Compound & Method & Remark & Static dielectric constant \\
\hline
amorphous 61.8HfO2-33.5SiO2-4.7Y2O3 (mol%) & ML-r²SCAN & a learned potential made the glass & 13 \\
amorphous Zr83Y17 oxide & ML-r²SCAN & a learned potential made the glass & 23 \\
amorphous 90SiO2-10TeO2 (mol%) & ML-r²SCAN & a learned potential made the glass & 4.4 \\
amorphous Sn47Zn42Ge11 oxide & ML-r²SCAN & a learned potential made the glass & 14 \\
amorphous 84.5PbO-7Sc2O3-8.6ZrO2 (mol%) & ML-r²SCAN & a learned potential made the glass & 20 \\
amorphous Sb36Te36Se26S2 & ML-r²SCAN & a learned potential made the glass & 40 \\
amorphous Ga70Zn13S10In7 oxide & ML-r²SCAN & a learned potential made the glass & 11 \\
amorphous Si59Al35Y6 oxynitride with 16% N & ML-r²SCAN & a learned potential made the glass & 6.8 \\
amorphous 39.3ZrO2-38.2TiO2-12.4Y2O3-10.1HfO2 (mol%) & ML-r²SCAN & a learned potential made the glass & 24 \\
amorphous Co60Ge31P9 oxide & ML-r²SCAN & a learned potential made the glass & 10 \\
amorphous Ge32As12Te56 & ML-r²SCAN & a learned potential made the glass & 25 \\
amorphous Ge36Sb56S8 & ML-r²SCAN & a learned potential made the glass & 35 \\
amorphous Ti45In30Al25 oxide & ML-r²SCAN & a learned potential made the glass & 19 \\
amorphous 39.9Nb2O5-60.1GeO2 (mol%) & ML-r²SCAN & a learned potential made the glass & 13 \\
amorphous Si53Hf36Al11 oxynitride with 50% N & ML-r²SCAN & a learned potential made the glass & 12 \\
amorphous Hf86Mo14 at 2.066 g/cm³ & ML-r²SCAN & a learned potential made the glass & 17 \\